Machine-learning estimates for possibly hypothetical materials

[ML-DFT (r2SCAN)] TlBa₃HgZn₃ [Pban]: formation energy = -0.3 eV atom⁻¹
[ML-hybrid DFT (HSE06)] PbS [Fm-3m], (110) surface, from the bulk band edges: ionisation energy = 4.5 eV
[ML-DFT (r2SCAN)] Ni3Ge on diamond(111): specific interfacial energy = 3.4 J/m^2
[ML-r2SCAN+rVV10 with HSE06 band edges] cubic strontium chloride (110) on top of tetragonal SrTiN₂(001): valence band offset ΔE_v (positive if lower in SrTiN₂) = -3.3 eV